Estimated by a model fitted to DFT

Within estimated r2SCAN+rVV10, Ti6O (0001) [P-31c] grown on Si (111) [Fd-3m] (remark: this method failed a lab check: work of separation) is found to have a work of separation of 3.9 J/m².
Pt2B (0001) [P6_3/mmc] grown on CuSe2 (010) [Pnnm] was studied in estimated r2SCAN+rVV10, where its work of separation equals 1.7 J/m².
Within estimated r2SCAN+rVV10, GaN (110) [F-43m] grown on TlSbTe2 (10-14) [R-3m] is found to have a work of separation of 1.1 J/m².
HfGeTe4 (010) [Cmc2_1] grown on Sc2O2S (0001) [P6_3/mmc] was studied in estimated r2SCAN+rVV10, where its work of separation equals 0.2 J/m².
P63/mmc NiAs(10-10) on Pm-3m HfRu(110) was studied in estimated r2SCAN+rVV10, where its work of separation equals 2.9 J/m².
Within estimated r2SCAN+rVV10, Ta2B (001) [I4/mcm] grown on KH (110) [Fm-3m] (remark: this method failed a lab check: work of separation) is found to have a work of separation of 1 J/m².
HfB12 (111) [Fm-3m] grown on InSb (111)A [F-43m] was studied in estimated r2SCAN+rVV10 (remark: this method failed a lab check: work of separation), where its work of separation equals 1.5 J/m².
TaN (10-10) [P-62m] grown on PdHg (101) [P4/mmm] was studied in estimated r2SCAN+rVV10, where its work of separation equals 2.8 J/m².
Within estimated r2SCAN+rVV10, Ti4O5 (101) [I4/m] grown on TmAu (100) [Pm-3m] is found to have a work of separation of 3.1 J/m².
Within estimated r2SCAN+rVV10, Ti5Te4 (110) [I4/m] grown on SrMg2N2 (10-11) [P-3m1] (remark: this method failed a lab check: work of separation) is found to have a work of separation of 1.1 J/m².
Sr (111)/MgO (001) (rock salt type) was studied in estimated r2SCAN+rVV10 (remark: this method failed a lab check: a work of adhesion's change between two substrates), where its work of separation equals 0.3 J/m².
TiTe2 (0001) [P-3m1] grown on MoP (10-10) [P-6m2] was studied in estimated r2SCAN+rVV10, where its work of separation equals 0.6 J/m².
Within estimated r2SCAN+rVV10, Ti3AlN (111) [Pm-3m] grown on Mo (111) [Im-3m] is found to have a work of separation of 4.4 J/m².
I41md TaP(101) on I-42d MgGeP2(001) was studied in estimated r2SCAN+rVV10 (remark: this method failed a lab check: work of separation), where its work of separation equals 2.7 J/m².
Within estimated r2SCAN+rVV10, PdSb2 (110) [Pa-3] grown on Cu (111) [Fm-3m] is found to have a work of separation of 2.2 J/m².
Hf3Te2 (001) [I4/mmm] grown on TiSi (110) [Pnma] was studied in estimated r2SCAN+rVV10, where its work of separation equals 0.7 J/m².
Within estimated r2SCAN+rVV10, Ba2NF (10-14) [R-3m] grown on SrTiO3 (100) [Pm-3m] is found to have a work of separation of 3 J/m².
Within estimated r2SCAN+rVV10, LaMg (110) [Pm-3m] grown on Sr2NI (0001) [R-3m] (remark: this method failed a lab check: work of separation) is found to have a work of separation of 0.4 J/m².
Within estimated r2SCAN+rVV10, Nb (110) [Im-3m] grown on SnO2 (100) [P4_2/mnm] (remark: this method failed a lab check: work of separation) is found to have a work of separation of 4.4 J/m².
Cd (0001) [P6_3/mmc] grown on SrMg (100) [Pm-3m] was studied in estimated r2SCAN+rVV10, where its work of separation equals 1.3 J/m².
Within estimated r2SCAN+rVV10, RbDyO2 (10-11) [R-3m] grown on AlGaAs2 (100) [P-4m2] [zincblende (110)] is found to have a work of separation of 1.1 J/m².
Within estimated r2SCAN+rVV10, Er (0001) [P6_3/mmc] grown on Nb3Te (111) [Pm-3n] is found to have a work of separation of 3 J/m².
Within estimated r2SCAN+rVV10, Co (0001)/PbF2 (111) (fluorite type) (remark: this method failed a lab check: a work of adhesion's change between two substrates) is found to have a work of separation of 0.8 J/m².
Within estimated r2SCAN+rVV10, Hg3S2Cl2 (100) [I2_13] grown on ScNiBi (100) [F-43m] is found to have a work of separation of 1.8 J/m².
Within estimated r2SCAN+rVV10, CuS (0001) [P6_3/mmc] grown on Cu2GeTe3 (101) [Imm2] is found to have a work of separation of 1.1 J/m².
Within estimated r2SCAN+rVV10, TaAs2 (10-1) [C2/m] grown on Hf3AlN (010) [Cmcm] is found to have a work of separation of 3.9 J/m².
LaGaO3 (110) [Pnma] grown on SnNb2O6 (100) [C2/c] was studied in estimated r2SCAN+rVV10, where its work of separation equals 0.8 J/m².
Within estimated r2SCAN+rVV10, SiC (110) [F-43m] grown on BaF2 (111) [Fm-3m] is found to have a work of separation of 1.2 J/m².
Rh (001)/Mo2N (101) (anti-anatase type) was studied in estimated r2SCAN+rVV10 (remark: this method has passed no lab check, and failed one on pairs that react), where its work of separation equals 4.4 J/m².
Pd (100) [Fm-3m] grown on SrZn2As2 (10-11) [P-3m1] was studied in estimated r2SCAN+rVV10 (remark: this method failed a lab check: work of separation), where its work of separation equals 2.1 J/m².
Be2C (111) [Fm-3m] grown on MoTe2 (0001) [P6_3/mmc] was studied in estimated r2SCAN+rVV10, where its work of separation equals 0.4 J/m².
Within estimated r2SCAN+rVV10, Fm-3m HfN(100) on Pmn21 Te2SO7(010) (remark: this method failed a lab check: work of separation) is found to have a work of separation of 1.5 J/m².